Estimated by a model fitted to DFT

[estimated HSE06 hybrid DFT] cubic CaF2, Sn-on-Ca substitution adjacent to the Be interstitial (Sn(Ca)–Be(i)): binding energy Eb (neutral pair from neutral constituents, positive if bound) = 1.21 eV
[ML-HSE06 hybrid DFT] 4H-SiC, Al-on-Si substitution adjacent to a Ta-on-C substitution (Al(Si)–Ta(C)) (remark: shallow levels aren't counted): donor ionization energy (+1/0) = 2.13 eV
[ML-predicted r2SCAN meta-GGA] ZnTe, migration of the Bi interstitial, 1- charge state: migration barrier = 0.99 eV
[surrogate HSE06 hybrid DFT] tetragonal HfSiO4 (I41/amd), Ba-on-Si substitution adjacent to a Cl-on-O substitution (Ba(Si)–Cl(O)) (remark: shallow levels aren't counted): E_CBM - E(+3/+2) = 6.95 eV
[ML-estimated HSE06 hybrid DFT] AlN, Hf-on-Al substitution adjacent to a K-on-Al substitution (Hf(Al)–K(Al)): binding energy Eb (Hf(Al)^{•} + K(Al)^{×} -> (Hf(Al)-K(Al))^{•}, positive if bound) = 0.5 eV
[ML-estimated HSE06 hybrid DFT] zinc-blende InP (F-43m), Se on P's site next to W on In's site: binding energy Eb (neutral pair from neutral constituents, positive if bound) = 0.43 eV
[ML-HSE06 hybrid DFT] rhombohedral LaAlO3, migration of the Pd interstitial, 2+ charge state: migration barrier = 2.27 eV
[estimated HSE06 hybrid DFT] GaAs, C-on-As substitution adjacent to a Mg-on-Ga substitution (C(As)–Mg(Ga)): binding energy Eb (neutral pair from neutral constituents, positive if bound) = -0.15 eV
[surrogate HSE06 hybrid DFT] tetragonal SrTiO3, migration of the N interstitial, 3- charge state: migration barrier = 1.62 eV
[estimated HSE06 hybrid DFT] wurtzite GaN (P63mc), Hf on Ga's site next to Ti on Ga's site: binding energy Eb (Hf(Ga)^{•} + Ti(Ga)^{•} -> (Hf(Ga)-Ti(Ga))^{••}, positive if bound) = -0.35 eV
[ML-estimated HSE06 hybrid DFT] sapphire (Al2O3), Fe interstitial adjacent to the Ni interstitial (Fe(i)–Ni(i)): binding energy Eb (EF at midgap, positive if bound) = 0.2 eV
[estimated HSE06 hybrid DFT] HfO2 (Pca21), Fe on Hf's site next to interstitial H: binding energy Eb (Fe(Hf)′ + H(i)^{•} -> (Fe(Hf)-H(i))^{×}, positive if bound) = 0.48 eV
[ML-HSE06 hybrid DFT] Si2N2O (Cmc21), La on Si's site next to P on O's site: binding energy Eb (neutral pair from neutral constituents, positive if bound) = 1.64 eV
[ML-HSE06 hybrid DFT] ZnSe (F-43m), Sb migration by the interstitial mechanism, zinc-blende, charge 0: migration barrier = 0.55 eV
[estimated HSE06 hybrid DFT] 2H-MoS2 (P63/mmc), Si on Mo's site next to interstitial H: binding energy Eb (neutral pair from neutral constituents, positive if bound) = 1.74 eV
[estimated HSE06 hybrid DFT] beta-Ga2O3 (C2/m), F-on-O substitution adjacent to the Mn interstitial (F(O)–Mn(i)) (remark: shallow levels aren't counted): E_CBM - E(+2/+1) = 1.06 eV